ML estimates.

According to ML-r2SCAN+U, Ni1 O4 Y2 (space group P21/m, No. 11) has a shear modulus of 59 GPa.

According to ML-r2SCAN+rVV10, Br6 Rb1 Ta1 (space group P-1, No. 2) has a shear modulus of 7.7 GPa.

According to ML-r²SCAN, Au2 La1 Pt3 Si6 Zn3 (space group Amm2, No. 38) has a shear modulus of 51 GPa.

According to ML-r²SCAN, Al8 Au12 Cs3 Ga4 (space group I4/m, No. 87) has a shear modulus of 23.7 GPa.

At the ML-r²SCAN level, Cd2MgS3 (space group Imm2) shows a shear modulus of 18.6 GPa.

According to ML-r2SCAN+U, Ni3 O5 S8 Ti2 Zr3 (space group P21, No. 4) has a shear modulus of 45.6 GPa.

At the ML-r²SCAN level, Mo7 Si1 (space group Pm-3, No. 200) shows a shear modulus of 117 GPa.

According to ML-r²SCAN, ScHfRuGa (space group R3m) has a shear modulus of 53 GPa.

According to ML-r²SCAN, Al1 Sn6 Yb5 Zn2 (space group P2/c, No. 13) has a shear modulus of 35.0 GPa.

According to ML-r²SCAN, In2SnTe (space group I-42d) has a shear modulus of 17.0 GPa.

According to ML-r²SCAN, Co15Pt2Pd (space group P-62m) has a shear modulus of 86 GPa.

According to ML-r²SCAN, Ga1 O11 Ti21 (space group R3m, No. 160) has a shear modulus of 116 GPa.

At the ML-r2SCAN+rVV10 level, Ag2 Cu3 Ni25 Te40 (space group P-31m, No. 162) shows a shear modulus of 27.5 GPa.

At the ML-r²SCAN level, Ag1 Ga1 O8 S2 (space group R3, No. 146) shows a shear modulus of 29.5 GPa.

According to ML-LDA, Zr5Pd7Rh7Se14S22 (space group Pca21) has a shear modulus of 38.1 GPa.

According to ML-r²SCAN, Au2 Pd1 Zn1 (space group Fm-3m, No. 225) has a shear modulus of 27.1 GPa.